Estimates, from a fitted model

For each compound: ML-estimated highest phonon frequency [cm⁻¹]; ML-estimated isotropic shear modulus [GPa]; ML-estimated thermal conductivity κ [W/mK]; ML-estimated energy of formation [eV atom⁻¹]
Ba0.4P1.6Se3: 470 12 1.02 -0.53
As3 Ni1: 290 54 16.2 -0.19
CuIn0.33Ga0.67S2: 370 32 3.20 -0.69
I3Lu0.5Yb0.5: 170 8 0.76 -1.54
Ga1 O3 Tm1: 700 90 7.3 -3.15
Ba2 Pt1 S6 Te1: 390 19 1.12 -1.12
ZnH3CN3: 3900 12 2.72 -0.16
Ag3 I1 O4 Se1 (No. 14): 660 10 0.427 -0.51
Nb3ZnBi2ClO11: 890 42 1.01 -2.24
Ba3 O7 Os2 (No. 68): 660 49 2.03 -2.20
Bi13Se17Br3: 170 17 0.59 -0.36
Ag1 Al1 C1: 680 69 9.9 0.12
Hg1 In1 S3 (No. 12): 360 19 1.16 -0.49
K1 O8: 1400 7.5 1.36 -0.27
NaGe2As2: 280 21 3.53 -0.25
Cd1 Cr1 S4: 470 22 2.15 -0.59
Ti3B3C: 930 200 48.7 -1.01
Br2 O3 Sb2 Sr1: 570 21 1.14 -1.83
Nb2 Si2 Tm1: 440 90 24.1 -0.74
H1 O8 Rb3 Te2: 1400 17 1.27 -1.53
In6Fe2GeO8: 650 48 2.86 -1.54
Ba1 Cu3 P1: 270 34 18.1 -0.45
Ge3As2H24Cl6C12: 2800 4.7 1.82 -0.16
Bi1 In1 O5 Sr2: 630 44 1.64 -2.26